Estimates, from a fitted model

# ML-estimated fundamental band gap [electron-volts]
NiO0.83F0.17: 3.80
Fe3Cd4GdO10: 2.14
SnCd2Cs8Br14: 3.79
SrHfGe2O2.1Se4.9: 2.37
BiSeBr0.96Cl0.04: 1.52
P0.02As1.98O3: 3.94
NaPSe2: 2.07
Li2S2O7: 8.19
LaZn2KBr2O3 (R32): 5.12
Ca2Mg(BO3)2: 7.41
Zn5Mg2Nd2Se6S4: 2.13
EuSb6S5Br2O26: 2.72
Dy3Al0.5Si0.2Ge0.8S7: 2.56
GaAs0.67Sb0.33: 0.88
K1.8Rb0.2RuBr6: 1.51
RbAsS2: 2.41
RuNa6S2Br5: 1.77
Lu0.31Ge0.69Te: 0.44
ZnYb2S4: 2.57
Sc2SnS4: 1.61
KCoSe2O6: 3.65
Cd3Te2WO10: 3.78
NaP3H2O9: 7.61
Cu3Mn9Li6As2O27: 1.56
Hg3Te0.4H4S1.6O11: 3.73
RbLa2.96Nd0.04O5: 5.00
ZrCl3.99Br0.01: 4.66
PtHg2Rb2Br8: 2.42
DyKTe4: 0.92
Sr3Dy1.5S6Sb0.5 (P2_1/c): 2.48
EuTlSe4As: 1.14
As0.9P0.1: 0.59